Surrogate-model predictions for possibly hypothetical materials (not simulated directly):

Calculations on amorphous silicon strontium oxynitride (Sr/(Si+Sr) = 0.33, N/(N+O) = 0.31) with ML-r2SCAN with HSE06's shift (remark: a learned potential made the glass; this method failed a lab check) yield an estimated Tauc optical gap of 5.1 eV.
With ML-r2SCAN with HSE06's shift, we obtain for amorphous Ge₀.₆₂Ca₀.₃₈O₁.₆₂ (remark: a learned potential made the glass; this method failed a lab check) an estimated Tauc optical gap of 4.5 eV.
With ML-r2SCAN with HSE06's shift, we obtain for amorphous Te₀.₄₂Ge₀.₃₉Sn₀.₁₉ (remark: a learned potential made the glass; this method failed a lab check) an estimated Tauc optical gap of 0.3 eV.
Calculations on amorphous B₀.₇Sr₀.₃O₁.₃₅ with ML-r2SCAN with HSE06's shift (remark: a learned potential made the glass; this method failed a lab check) yield an estimated Tauc optical gap of 6.6 eV.
Calculations on amorphous Si₀.₅₂Zr₀.₃₁Hf₀.₁₇O₂ with ML-r2SCAN with HSE06's shift (remark: a learned potential made the glass; this method failed a lab check) yield an estimated Tauc optical gap of 5.7 eV.
Calculations on amorphous Al35Mg32Ni17P16 oxide with ML-r2SCAN with HSE06's shift (remark: a learned potential made the glass; this method failed a lab check) yield an estimated Tauc optical gap of 5.0 eV.
Calculations on amorphous Ta₀.₅₆Si₀.₃₁Al₀.₁₃O₂.₂₁ with ML-r2SCAN with HSE06's shift (remark: a learned potential made the glass; this method failed a lab check) yield an estimated Tauc optical gap of 4.9 eV.
Calculations on amorphous Ge₀.₄₅Sb₀.₂₁Te₀.₁₉Si₀.₁₅ with ML-r2SCAN with HSE06's shift (remark: a learned potential made the glass; this method failed a lab check) yield an estimated Tauc optical gap of 0.4 eV.
With ML-r2SCAN with HSE06's shift, we obtain for amorphous As₀.₅₂Te₀.₂₇Ge₀.₁₇Se₀.₀₄ (remark: a learned potential made the glass; this method failed a lab check) an estimated Tauc optical gap of 0.7 eV.
Calculations on amorphous Ge17S46Te37 with ML-r2SCAN with HSE06's shift (remark: a learned potential made the glass; this method failed a lab check) yield an estimated Tauc optical gap of 1.0 eV.
Calculations on amorphous Te45Li39Ti16 oxide with ML-r2SCAN with HSE06's shift (remark: a learned potential made the glass; this method failed a lab check) yield an estimated Tauc optical gap of 3.8 eV.
Calculations on amorphous Ga₀.₆₄Zr₀.₂₅Ti₀.₀₆Hf₀.₀₅O₁.₆₈ with ML-r2SCAN with HSE06's shift (remark: a learned potential made the glass; this method failed a lab check) yield an estimated Tauc optical gap of 4.5 eV.
Calculations on amorphous Si₀.₈₆Ca₀.₁₄O₁.₈₆ with ML-r2SCAN with HSE06's shift (remark: a learned potential made the glass; this method failed a lab check) yield an estimated Tauc optical gap of 7.0 eV.
With ML-r2SCAN with HSE06's shift, we obtain for amorphous Al₀.₉₃La₀.₀₇Ox (remark: a learned potential made the glass; this method failed a lab check) an estimated Tauc optical gap of 6.2 eV.
With ML-r2SCAN with HSE06's shift, we obtain for amorphous tungsten phosphorus oxynitride (P/(W+P) = 0.22, N/(N+O) = 0.38) (remark: a learned potential made the glass; this method failed a lab check) an estimated Tauc optical gap of 3.1 eV.
Calculations on amorphous Sn₀.₈₄Al₀.₁₆O₁.₉₂ with ML-r2SCAN with HSE06's shift (remark: a learned potential made the glass; this method failed a lab check) yield an estimated Tauc optical gap of 2.4 eV.
Calculations on amorphous Si79B13Li8 oxide with ML-r2SCAN with HSE06's shift (remark: a learned potential made the glass; this method failed a lab check) yield an estimated Tauc optical gap of 7.8 eV.
Calculations on amorphous silicon tungsten oxynitride (W/(Si+W) = 0.14, N/(N+O) = 0.65) with ML-r2SCAN with HSE06's shift (remark: a learned potential made the glass; this method failed a lab check) yield an estimated Tauc optical gap of 3.6 eV.
Calculations on amorphous Hf₀.₆Sc₀.₂₅Bi₀.₁₅O₁.₈ with ML-r2SCAN with HSE06's shift (remark: a learned potential made the glass; this method failed a lab check) yield an estimated Tauc optical gap of 4.3 eV.
Calculations on amorphous Te₀.₆₁Ga₀.₃₂S₀.₀₇ with ML-r2SCAN with HSE06's shift (remark: a learned potential made the glass; this method failed a lab check) yield an estimated Tauc optical gap of 0.8 eV.
Calculations on amorphous silicon sodium tin oxynitride (Na/(Si+Na+Sn) = 0.3, Sn/(Si+Na+Sn) = 0.14, N/(N+O) = 0.36) with ML-r2SCAN with HSE06's shift (remark: a learned potential made the glass; this method failed a lab check) yield an estimated Tauc optical gap of 3.9 eV.
With ML-r2SCAN with HSE06's shift, we obtain for amorphous Ti₀.₅₇Ta₀.₃₆Zr₀.₀₇O₂.₁₈ (remark: a learned potential made the glass; this method failed a lab check) an estimated Tauc optical gap of 4.2 eV.
Calculations on amorphous (Ta2O5)0.783(Y2O3)0.104(ZrO2)0.113 with ML-r2SCAN with HSE06's shift (remark: a learned potential made the glass; this method failed a lab check) yield an estimated Tauc optical gap of 4.7 eV.
With ML-r2SCAN with HSE06's shift, we obtain for amorphous Ti₀.₆₅Si₀.₁₉Hf₀.₁₆O₂ (remark: a learned potential made the glass; this method failed a lab check) an estimated Tauc optical gap of 4.2 eV.